Neural-network predictions (not first-principles results)

Calculations on Ca4 In2 S1 in C2/m with ML-r2SCAN yield a (ρλ)_max (worst transport axis) of 114 ×10⁻¹⁶ Ω m². Calculations on Cu5 Ga2 In1 in Pbam with ML-r2SCAN yield an imaginary part of the dielectric constant due to interband transitions at 5 eV of 7.0. Calculations on an As_{S} center in Mg5 S4 Se1 in I4/mmm (under the most favorable growth conditions for the defect) with ML-r2SCAN with HSE06 band edges (remark: further charges may be stable) yield a formation energy (charge 0, Fermi level at VBM) of 1.3 eV. Calculations on a film of Li (110) (Im3̄m) on TiN (100) (Fm3̄m) with ML-r2SCAN+rVV10 yield a contact potential of 0.4 eV.